{"compound": "Sr₂PdPt₃Sb₄", "space_group": "P4̄m2", "method": "ML-r2SCAN", "remark": "probably metallic, and in good metals electrons carry most of the heat", "minimum lattice thermal conductivity [W/m-K]": 0.45}
{"compound": "MgCu4Sb2", "space_group": "P4/mmm", "method": "ML-r2SCAN", "DOS at the Fermi level [per eV per atom]": 0.20}
{"compound": "Fe₆Al₂C", "space_group": "Fm3̄m", "method": "ML-r2SCAN", "imaginary part of the interband dielectric function at 1.25 eV": 26}
{"compound": "PbOs2O2Cl6", "space_group": "Immm", "method": "ML-r²SCAN+rVV10", "cohesion energy [eV atom⁻¹]": 4.1}
{"compound": "Rb₆Ca₂Hf₃Nb₂Te₃O₂₅", "space_group": "P1̄", "method": "ML-r²SCAN+rVV10", "Young modulus [GPa]": 132}
{"compound": "Bi(0001) on TaN-ended Ta2N(10−11) (ε-Fe2N structure)", "method": "ML-r²SCAN+rVV10", "remark": "this method failed a lab check", "work of adhesion (limited to the metal's work of cohesion) [J/m^2]": 0.6}
{"compound": "Pt₂MnRuO₆", "space_group": "P4/mmm", "method": "ML-r2SCAN", "imaginary part of the interband dielectric function at 1.5 eV": 9}
{"compound": "NaHgP", "space_group": "P6₃/mmc", "method": "ML-r²SCAN+rVV10", "N(EF) with SOC [per eV per atom]": 0.030}